Ge1 Sb1 Se3 (space group P2₁); ML-r²SCAN+rVV10; formation energy: -0.25 eV atom⁻¹
amorphous W92N8; ML-r²SCAN (remark: a learned potential made the glass); energy of formation ΔEf: 0.33 eV atom⁻¹
V2CdC (space group P-3m1), (0001) surface; ML-r²SCAN; surface energy σ: 0.70 J/m^2
Al1 Fe1 O6 Sr2 (space group P4/mmm); ML-r²SCAN+U; plasma frequency ωp: 2.52 eV
Ag1 F12 Ta2 (space group P-1), F/Ta site exchange, charge: 0; ML-r²SCAN; energy required to interchange two atoms on nearby lattice sites: 7.04 eV
Pb1 Se3 (space group P2₁/m); ML-r²SCAN and r²SCAN+rVV10; ε∞: 16.2
(11-20)-oriented Fe1 Mn1 Si1 surface (space group P6₃/mmc); ML-r²SCAN; work function φ: 4.64 eV
Al3Zn12CoOs3 (space group P3m1), neutral Al vacancy, Al-rich; ML-r²SCAN; defect formation energy: 1.78 eV
Co9 Er1 Si2 (space group I4₁/amd); ML-r²SCAN; formation energy: -0.24 eV atom⁻¹
Cl5 Nb3 O2 (space group Pnnm), F dopant on an O site; ML-r²SCAN with HSE06 band edges (remark: further charges may be stable); donor level (1+/0) above Ev: 1.02 eV
Zr4Mn3Nb2Ni2O18 (space group C2/m); ML-HSE06, on the structure from r²SCAN+U; ε∞: 4.63
C1 Ni1 Zr3 (space group Cmcm), vacancy-mediated C self-diffusion, path: the easiest; ML-r²SCAN on a learned potential's paths; activation energy for migration: 2.62 eV
Br6 Ca1 Ge2 (space group C2/m); ML-HSE06; estimated bandgap energy: 3.34 eV
a-TaZrOx (Ta:Zr = 65:35); ML-r²SCAN+rVV10 (remark: a learned potential made the glass); mass density ρm: 7.02 g/cm³
(100)-oriented Au3 Cu7 surface (space group C2/m); ML-r²SCAN; surface energy σ: 1.42 J/m^2
(102)-oriented Ga1 In2 Zr5 surface (space group I4/mcm); ML-RPBE; DFT-RPBE adsorption energy E_ads of H: -1.13 eV